## trigonal Ir6Sr3O9N4 (P3)
ML-r2SCAN results
bulk modulus: 125 GPa